All values below are estimates from a machine-learned model of what the named method would give, not calculations or measurements. Some random noise has been added.

In the estimated r2SCAN description of Ta at an interstitial site at an interface site in the amorphous Y0.8Sr0.2O1.4/Si(001) stack (remark: an idealized interface; a learned potential made the glass), the segregation energy (final minus initial energy as the dopant leaves the semiconductor interior for the best interface site) is 0.14 eV.
As for the nearest-neighbour pair of an empty O lattice site and the O vacancy in anatase TiO2, the binding energy (energy released when two neutral defects form a neutral pair) with estimated HSE06 comes out at -0.8 eV.
Based on estimated r2SCAN, the segregation energy per dopant atom for the N_Si substitutional defect at the plane of contact between YSb and Si(001) (remark: an idealized interface) is estimated at -1.8 eV.
Entry for a single Co atom replacing Mo next to an interstitial B atom in MoS2 (P63/mmc): estimated HSE06 binding energy (cost of moving the two defects far apart, all species neutral) = about 3.1 eV.
For the film-substrate work of separation (including relaxation, with the impurity remaining on the surface where it is more stable) for the Co(0001)/corundum-type In2O3(01-12) interface with 3/4 ML of O (remark: this method failed a lab check: a work of adhesion's change between two substrates), the estimated r2SCAN+rVV10 value is 0.5 J/m2.
This section concerns HfSi on SiGe(001) with substitutional N on the Si site at the interface (remark: an idealized interface), whose energy of segregation (dopant at the optimal interface site minus dopant in the semiconductor) in estimated r2SCAN is -3.4 eV.
Estimated HSE06 predicts the pairing energy (isolated neutral defects minus neutral pair, positive if bound) for the Ni interstitial captured by a vacant O site in rutile TiO2 to be 0.46 eV.
For the pairwise binding energy of SiGe (F-43m) containing the Zr_i defect and a single Ru interstitial as nearest neighbours (remark: all defects neutral), estimated HSE06 yields about 1.47 eV.
The estimated HSE06 functional places the defect-pair binding energy for a pair of adjacent defects in HfSiO4 comprising the Ta_Si substitutional defect and the Si monovacancy (remark: all defects neutral) at 3.5 eV.
For Zr occupying one Ge site next to vanadium at a site normally held by Ge in germanium, estimated HSE06 gives the neutral complex binding energy as 1.9 eV.
Property: interface segregation energy (lowest-energy interface site minus semiconductor bulk site); system: one Nb atom in an interstitial position at the junction of Al (fcc) and Si(110) (remark: an idealized interface); estimated r2SCAN value: about -3.02 eV.
Turning to a complex of substitutional S on the Ge site and the F_Si substitutional defect at nearest-neighbour separation in SiGe, the estimated HSE06 defect-pair binding energy (all species neutral, positive for attraction) amounts to about 2.3 eV.
Turning to interstitial Sc located at the Si(111)/WC boundary (remark: an idealized interface), the estimated r2SCAN bulk-to-interface segregation energy amounts to -1.3 eV.
